Q: What does ML-r2SCAN+U+rVV10 give for Nb$_2$CoF$_{12}$ [P-1, No. 2]?
A: The average phonon wavenumber is 298 1/cm.

Task: estimate the ML-r2SCAN meta-GGA result for In$_2$TeSe$_6$ [Pnnm, No. 58].
Answer: average phonon wavenumber 126 1/cm

Q: What does ML-r2SCAN meta-GGA give for BaSr3Mg20Si12 [R-3m]?
A: The average phonon wavenumber is 209 1/cm.

Task: estimate the ML-r2SCAN+U result for NbSnO$_4$ [I4$_1$md, No. 109].
Answer: average phonon wavenumber 344 1/cm

Q: What does ML-r2SCAN meta-GGA give for strontium metaborate [Cccm, No. 66]?
A: The average phonon wavenumber is 578 1/cm.

Task: estimate the ML-r2SCAN meta-GGA result for Y9Cu9ReAs13 [Cc].
Answer: average phonon wavenumber 149 1/cm

Q: What does ML-r2SCAN+U+rVV10 give for FeMg$_3$O$_4$ [Fmmm, No. 69]?
A: The average phonon wavenumber is 369 1/cm.

Task: estimate the ML-r2SCAN meta-GGA result for InZrZn$_2$ [Fm-3m, No. 225].
Answer: average phonon wavenumber 133 1/cm

Q: What does ML-r2SCAN meta-GGA give for magnesium hydroxybromide [Pnma, No. 62]?
A: The average phonon wavenumber is 624 1/cm.

Task: estimate the ML-r2SCAN+rVV10 result for Mo$_2$Ba$_2$Se$_5$ [Pnma, No. 62].
Answer: average phonon wavenumber 141 1/cm

Task: estimate the ML-r2SCAN+rVV10 result for MnHgS$_2$ [Cm, No. 8].
Answer: average phonon wavenumber 175 1/cm

Q: What does ML-r2SCAN+U+rVV10 give for SnN$_2$H$_6$Cl$_2$ [C2/m, No. 12]?
A: The average phonon wavenumber is 1021 1/cm.

Task: estimate the ML-r2SCAN+rVV10 result for KLiTe2 [Pnma].
Answer: average phonon wavenumber 131 1/cm

Q: What does ML-r2SCAN meta-GGA give for Al$_4$HfLa$_2$O$_{11}$ [Pbca, No. 61]?
A: The average phonon wavenumber is 412 1/cm.

Task: estimate the ML-r2SCAN+rVV10 result for Hg$_2$Ca$_6$CsI$_8$Br$_9$ [P2$_1$/m, No. 11].
Answer: average phonon wavenumber 98 1/cm

Q: What does ML-r2SCAN meta-GGA give for TaSi$_4$Ni$_{12}$Ag$_4$Au$_8$ [Cm, No. 8]?
A: The average phonon wavenumber is 164 1/cm.